Values estimated by a neural network for materials that may not exist (not first-principles results).

[ML-r2SCAN+rVV10] Po₂RbTi (C2/c, #15): modulus of rigidity (G) = 7 GPa
[ML-HSE06 hybrid DFT] BaCoO₇Se₂ (Ama2, #40), vacancy on the Se sublattice (remark: further charges may be stable): (+/0) defect level above the top of the valence band = 1.5 eV
[ML-r2SCAN+rVV10 with HSE06 band edges] monolayer α-In2Se3 (tetrahedral In down) on 1T-TaSe2 (remark: this method failed a lab check): Schottky barrier Φn = 0.9 eV
[ML-HSE06 with spin–orbit coupling] In₀.₁₂₅Ga₀.₈₇₅As₀.₁₈₇₅Sb₀.₈₁₂₅/AlAs, pseudomorphic on GaSb(001) (remark: this method failed a lab check): conduction band offset ΔEc (positive if lower in the first layer) = 0.1 eV